# Neural-network predictions for materials that may not exist

crystal; symmetry; case; method; remark; result
C12H11BrN2O; P-1; (1-21) surface, from the bulk band edges; ML-r2SCAN; -; ionization energy 5.7 eV
TiVSe₄ bilayer; -; -; ML-r2SCAN+rVV10; this method failed a lab check; interfacial work of separation 0.35 J m-2
La4Ti14MnRuN20; P3121; -; ML-r2SCAN; -; estimated band-gap energy 0.0 eV
Sm2O3; C2/m; -; ML-r2SCAN; -; effective mass of holes 3.2 m_0
InMgYCl₆; P-31c, #163; -; ML-r2SCAN+rVV10; -; CBM effective mass 1.8 m_0
TlCaLaBr6; P3; -; ML-r2SCAN; -; CBM effective mass 22 m_0
AlMn₂AuS₄; I-4, #82; -; ML-r2SCAN; -; G 18 GPa
HoAlMg₂O₅; Pnma, #62; -; ML-r2SCAN; -; ion-clamped dielectric constant (r²SCAN) 3.4
TiCo₄O₈; C2/m, #12; -; ML-r2SCAN; -; bulk modulus B_0 166 GPa
Pt₉V₂Ti; C2/m, #12; -; ML-r2SCAN; -; electrical resistivity at 300 K 36 uOhm cm
Sc2GaAlTe6; P21/m; interstitial H; an ML model of the study of a defect (r2SCAN, against HSE06's band edges); further charges may be stable; defect formation energy (DFE) with E_F at the center of the band gap, under defect-favoring growth conditions 1.5 eV
Fm-3m TiC(100) on Pnma BiF3(010); -; -; ML-r2SCAN+rVV10; this method failed a lab check; separation work 0.8 J m-2